Estimated by a model fitted to DFT

Q: What does surrogate DFT (r2SCAN) give for B migration by the vacancy mechanism in NiSi [Pnma] (orthorhombic, on Ni's site, paired with a vacancy of Ni)?
A: The migration barrier is 1.85 eV.

Q: What does estimated DFT (r2SCAN) give for C migration by the vacancy mechanism in InP [F-43m] (zinc-blende, on P's site, paired with a vacancy of P, charge -2)?
A: The migration barrier is 2.14 eV.

Q: What does ML-predicted hybrid DFT (HSE06) give for the Se$_\text{P}$-Mg$_\text{Ga}$ associate in zinc-blende GaP?
A: The E$_{b}$ (E$_{F}$ at the VBM, positive = bound) is 0.67 eV.

Q: What does estimated hybrid DFT (HSE06) give for the Zr$_\text{Si}$-Ga$_\text{O}$ associate in alpha-quartz SiO$_{2}$ (remark: shallow levels aren't counted)?
A: The (0/+) defect level above the top of the valence band is 3.95 eV.